Machine-learning estimates, not calculations

cubic ScS(100) deposited on cubic CdSe(110) by ML-r²SCAN+rVV10 (remark: this method failed a lab check: work of separation) → work of separation per unit area 0.51 J m-2
β′-NbRu(101) deposited on B27-TiB(001) by ML-r²SCAN+rVV10 → work of separation per unit area 4.65 J m-2
β-ZrMo2O8(001) deposited on rhombohedral NaTmS2(10-14) by ML-r²SCAN+rVV10 → work of separation per unit area 0.69 J m-2
Co(0001)/Al2SiO5(101) stack by ML-r²SCAN+rVV10 (remark: this method failed a lab check: a work of adhesion's change between two substrates) → interface separation energy 0.98 J m-2
P63/mcm Zr5Al3C(0001) on R-3m Sb2Te2Se(0001) by ML-r²SCAN+rVV10 (remark: this method failed a lab check: work of separation) → work of separation per unit area 2.08 J m-2
cubic RuAl(110) deposited on orthorhombic Zr2Se(100) by ML-r²SCAN+rVV10 → work of separation per unit area 2.6 J m-2
cubic ZrRu(100) deposited on rock-salt ThSe(100) by ML-r²SCAN+rVV10 → work of separation per unit area 2.99 J m-2
rock-salt NdTe(100) deposited on cubic C(110) by ML-r²SCAN+rVV10 (remark: this method failed a lab check: work of separation) → work of separation per unit area 2.31 J m-2
trigonal HfS2(0001) deposited on orthorhombic La4O4Se3(110) by ML-r²SCAN+rVV10 → work of separation per unit area 0.46 J m-2
cubic TaN(100) deposited on tetragonal PdHg(101) by ML-r²SCAN+rVV10 → work of separation per unit area 2.06 J m-2
Pm-3m CuAu3(110) on Pm-3m YPd3(111) by ML-r²SCAN+rVV10 → work of separation per unit area 2.73 J m-2
Ba(110)/Mo2C(111) stack by ML-r²SCAN+rVV10 (remark: this method has passed no lab check, and failed one on pairs that react) → interface separation energy 1.93 J m-2